Machine-learning estimates, not calculations

Formula	Theory	Remark	Interfacial work of separation [J m⁻²]
TiSi(110)/BaGeF<sub>6</sub>(01-12) interface	ML-predicted r²SCAN+rVV10	this method failed a lab check: work of separation	0.98
TiW(100) [bcc (100)]/Rh(100) interface	ML-predicted r²SCAN+rVV10	-	5.69
I41md NbAs(001) on I4/mmm K2MgH4(001)	ML-predicted r²SCAN+rVV10	this method failed a lab check: work of separation	0.45
ScB<sub>2</sub>(11-20)/SrMoO<sub>4</sub>(001) interface	ML-predicted r²SCAN+rVV10	this method failed a lab check: work of separation	1.37
Nb<sub>2</sub>GaC(10-10)/MgCN<sub>2</sub>(01-12) interface	ML-predicted r²SCAN+rVV10	this method failed a lab check: work of separation	0.63
BaZnO<sub>2</sub>(01-12)/Rh<sub>2</sub>S<sub>3</sub>(100) interface	ML-predicted r²SCAN+rVV10	-	1.17
Fm-3m Ni(100) on Pmn21 Ag3PS4(010)	ML-predicted r²SCAN+rVV10	this method failed a lab check: work of separation	2.09
P63mc KSnAs(10-10) on P-62m SrAs(10-10)	ML-predicted r²SCAN+rVV10	-	0.79
Nb<sub>4</sub>N<sub>5</sub>(001)/CdUO<sub>4</sub>(010) interface	ML-predicted r²SCAN+rVV10	this method failed a lab check: work of separation	1.93
V<sub>2</sub>C(111)/InTaO<sub>4</sub>(11-1) interface	ML-predicted r²SCAN+rVV10	this method failed a lab check: work of separation	3.05
Pt(110)/V<sub>3</sub>Sb(110) interface	ML-predicted r²SCAN+rVV10	-	6.97
LaPd<sub>3</sub>(111)/LaNi<sub>2</sub>(111) interface	ML-predicted r²SCAN+rVV10	-	2.31